# ML estimates for materials that may not exist

With ML-r²SCAN+rVV10, we obtain for 74.3In2O3–9.2Ga2O3–16.5SnO2 glass (mol%) (remark: a learned potential made the glass) a formation energy of -1.79 eV/atom.